ML estimates for materials that may not exist.

[ML-r2SCAN meta-GGA] orthorhombic In2CrTe3 (Immm): G-modulus = 23 GPa
[ML-DFT (PBEsol)] triclinic Pd5Zn3Gd4 (P-1): electrical resistivity at 300 K = 60 micro-ohm cm
[ML-r2SCAN meta-GGA] a-W0.69Si0.31 (remark: a learned potential made the glass): formation energy = 0.2 eV atom⁻¹
[ML-DD-r2SCANH with spin-orbit coupling] Zn2PbO4 (P4122): predicted bandgap = 2.5 eV
[ML-r2SCAN with HSE06 band edges] Ca4Nb2O9 (P63/m), W on Nb's site, in the growth that favours it most (remark: further charges may be stable): midgap formation energy = -0.8 eV
[ML-r2SCAN+U] Li5Ni3Sn2O10 (P-1): hole eff. mass = 4 m₀
[ML-r2SCAN+rVV10] Ba(110)/ZrSi2(001) interface (remark: this method failed a lab check): separation work = 1.7 J m⁻²
[ML-HSE06 + spin-orbit coupling] InP/In0.125Ga0.875As0.8125P0.1875 on InP(001) (remark: this method failed a lab check): valence band discontinuity ΔEv (positive if higher in the first layer) = -0.5 eV
[ML-r2SCAN meta-GGA] (010) monoclinic MoNiO3F2 surface (P21/m), from the bulk band edges: IP = 8.1 eV
[ML-HSE06 hybrid DFT] (110) cubic GeC surface (F-43m), from the bulk band edges: IP = 6.1 eV
[ML-r2SCAN meta-GGA] Nb4N5–H-terminated diamond(111) interface: interfacial energy per unit area (γ_int) = 0.5 J m⁻²
[ML-r2SCAN+rVV10 with HSE06 band edges] AuSn(0001) [P63/mmc] on a CaI2(0001) [P-3m1] substrate (remark: this method failed a lab check): Schottky barrier to the conduction band = 1.5 eV
[ML-r2SCAN meta-GGA] monoclinic HfPd2O5 (P2/m): predicted bandgap = 0.0 eV
[ML-DFT-LDA] Y3Zr5Ge8 (R3m), (0001) surface: work function Φ = 4.0 eV
[ML-r2SCAN+U+rVV10] triclinic Ni3V8Np4Cl34 (P1): hole eff. mass = 25 m₀
[ML-r2SCAN+rVV10] rhombohedral SbNaS (R-3m): B0 = 30 GPa
[ML-HSE06 hybrid DFT] tetragonal C10H14DyN3O10 (P-4): electronic part of the relative permittivity (εel) = 2.6
[ML-r2SCAN meta-GGA] (113) monoclinic CdCaSe2 surface (P2/m): IP = 5.4 eV
[ML-r2SCAN meta-GGA] monoclinic ZrYSi2 (P21/c): G-modulus = 76 GPa
[ML-r2SCAN with HSE06 band edges] V3Pt–Si(110) interface (remark: this method failed a lab check): Schottky barrier to the conduction band = 0.5 eV
[ML-r2SCAN meta-GGA] amorphous In50Zn28Hf22 oxide (remark: a learned potential made the glass): DC dielectric constant = 17
[ML-r2SCAN meta-GGA] (113) tetragonal SnZr9P2 surface (P4/mmm): work function Φ = 3.7 eV
[ML-r2SCAN meta-GGA] (10-10) rhombohedral AlNiPrCaO6 surface (R3) (remark: 4f levels left out): IP = 5.6 eV
[ML-RPBE] (100) monoclinic ZrHfO4 surface (Pc): H adsorption energy (RPBE) = 1.0 eV